These calculated values have been blurred a little, so none is exact

* corundum (Al2O3), Mg on the Al sublattice immediately neighbouring F at a site normally held by O: approximate HSE06 reaction energy gain for F_O(+1) + Mg_Al(-1) → F_O–Mg_Al(0) 0.87 eV
* 4H-SiC, oxygen replacing a carbon atom paired with a H_i interstitial: approximate HSE06 binding energy of the pair in charge state -1 0.6 eV
* o-HfO2 (Pca21), Si on the Hf site beside a F_O substitution: approximate HSE06 (remark: some electrons of F_O–Si_Hf(-3) may be the host's own) charge-conserving binding energy for F_O(-1) + Si_Hf(-2) → F_O–Si_Hf(-3) 0.72 eV
* zinc-blende GaAs, N on the As sublattice paired with one S atom in place of a host As atom at nearest-neighbour distance: approximate HSE06 binding energy (positive if they attract) (N_As(0) + S_As(+1) → N_As–S_As(+1)) -0.03 eV
* wurtzite AlN, nearest-neighbor pair of a missing N atom and Ga replacing an Al atom: approximate HSE06 binding energy when E_F lies at the valence band's top 0.28 eV
* crystalline InGaZnO4, with Ga and Zn ordered in rows, Sn on In's site next to interstitial O: approximate HSE06 (remark: Sn_In–O_i(-1) is lower with its parts further apart) binding energy (positive if they attract) (Fermi level at the conduction band's bottom) 0.61 eV
* wurtzite GaN, As on N's site next to Ca on Ga's site: approximate HSE06 (remark: As_N–Ca_Ga can rearrange into a lower defect) binding energy (attraction positive) for As_N(+1) + Ca_Ga(0) → As_N–Ca_Ga(+1) 0.54 eV
* diamond cubic Si (Fd-3m), Sb occupying one Si site as a nearest neighbour of interstitial Si: approximate HSE06 (remark: Sb_Si–Si_i(+1) is lower with its parts further apart) binding energy associated with Sb_Si(+1) + Si_i(0) → Sb_Si–Si_i(+1) -0.25 eV
* alpha-quartz SiO2 (P3221), one Sn atom in place of a host Si atom as a nearest neighbour of N occupying one O site: approximate HSE06 (remark: the host may rearrange around N_O–Sn_Si(+2)) pair binding energy at total charge +2 1.55 eV
* monoclinic ZrO2, first-neighbour pair formed by the Hf-on-Zr substitution and Si substituting for Zr: approximate HSE06 neutral binding energy -0.05 eV
* beta-Ga2O3 (C2/m), complex of zirconium replacing a gallium atom and a vacancy on the gallium site: approximate HSE06 (remark: Zr_Ga–v_Ga can rearrange into a lower defect; v_Ga can rearrange into a lower defect) reaction energy gain for Zr_Ga(+1) + v_Ga(-3) → Zr_Ga–v_Ga(-2) 1.57 eV